Approximate values from a learned model for real and hypothetical materials (not first-principles results)

ML-r2SCAN with hybrid band edges run on amorphous B0.7Zn0.3O1.35 on Ge (remark: a learned potential made the glass; this method failed a lab check) finished: conduction band offset (B0.7Zn0.3O1.35 minus Ge) = 3.12 eV
ML-DFT (r2SCAN) run on Sr2AmTaO6 (space group #82) finished: B0 = 134 GPa
ML-r2SCAN with HSE06 band edges run on RbScSiS4 (space group #33), P_Si defect (remark: further charges may be stable) finished: (-/0) CTL above the VBM = 2.69 eV
ML-r2SCAN+rVV10 run on Pt3W3Se8S4 (space group #148) finished: effective mass of electrons = 0.65 m0